Ta48AuGa15 (P1)
functional: ML-DFT (r2SCAN)
K_0: 192 GPa

Sb1 Zr8 (I4/mmm)
functional: ML-DFT (r2SCAN)
predicted energy band gap: 0.00 eV

Ga1 In4 Mg2 (F-43m)
functional: ML-DFT (r2SCAN)
G-modulus: 8.6 GPa

glassy Si0.58Mg0.42OxNy (N/(N+O) = 0.4)
functional: ML-hybrid DFT (HSE06)
remark: a learned potential made the glass
predicted band gap (tail states included): 4.12 eV

Sn3 Zr5 (I4/mcm), (310) facet
functional: ML-DFT (r2SCAN)
surface energy: 1.60 J/m^2

V3CoRe2S11 (P63/m)
functional: ML-DFT (r2SCAN)
remark: without LO-TO splitting
ω_max(Γ): 467 cm⁻¹

Au1 O6 Re1 Sr2 (P2_1/c)
functional: ML-r2SCAN+U
G-modulus: 21.1 GPa

Ga(010) on a bixbyite-type In2O3(110) substrate
functional: ML-r2SCAN+rVV10
remark: this method failed a lab check
work of interfacial separation per unit area: 1.55 J/m^2

amorphous Si77Sr23 oxide
functional: ML-DFT (r2SCAN)
remark: a learned potential made the glass
energy of formation: -3.02 eV atom⁻¹

Ag1 Zn1 Zr1 (C2/m), (40-1) facet
functional: ML-DFT (r2SCAN)
surface energy: 1.49 J/m^2

glassy Si0.62Mg0.33Ti0.05OxNy (N/(N+O) = 0.23)
functional: ML-hybrid DFT (HSE06)
remark: a learned potential made the glass
predicted band gap (tail states included): 3.72 eV

HfW2 on diamond(111)
functional: ML-DFT (r2SCAN)
specific interface energy γ_i: 3.25 J/m^2